Estimates for ideal, clean interfaces

crystal	theory	remark	separation work [J/m²]
NiSi2(110) covered by monoclinic MoO2(010)	ML-predicted r2SCAN+rVV10	-	1.41
CdSnP2(110) covered by In(001)	ML-predicted r2SCAN+rVV10	this method failed a lab check: work of separation	0.88
Pd2Si(11-21) covered by LiPd(10-11)	ML-predicted r2SCAN+rVV10	-	2.86
Cu3Au(111) covered by TmMg(100)	ML-predicted r2SCAN+rVV10	-	2.95
PbSe(111) covered by Ta2Ni(110)	ML-predicted r2SCAN+rVV10	this method failed a lab check: work of separation	2.98
SrZn2P2(0001) covered by SmRh(100)	ML-predicted r2SCAN+rVV10	this method failed a lab check: work of separation	2.57
Bi4Se3(0001) covered by Cu(111)	ML-predicted r2SCAN+rVV10	-	1.16
Mo5Si3(101) covered by ThN(111)	ML-predicted r2SCAN+rVV10	-	3.5
GeAsSe(001) covered by Mo(100)	ML-predicted r2SCAN+rVV10	this method failed a lab check: work of separation	2.7
K2S(110) covered by TiSi2(010) (Cmcm)	ML-predicted r2SCAN+rVV10	this method failed a lab check: work of separation	0.73
RuSe2(100) covered by YPt3(110)	ML-predicted r2SCAN+rVV10	this method failed a lab check: work of separation	2.41
I41/amd Mo2N(001) on P6/mmm YSi2(10-11)	ML-predicted r2SCAN+rVV10	-	2.15
W2C(010) covered by HfRu(111)	ML-predicted r2SCAN+rVV10	-	5.03
TbMg(100) covered by MnPd(001)	ML-predicted r2SCAN+rVV10	-	2.94
F-43m BP(100) on Pnma GeSe(100)	ML-predicted r2SCAN+rVV10	-	1.64
CaAgAs(0001) covered by hexagonal BN(0001)	ML-predicted r2SCAN+rVV10	-	0.3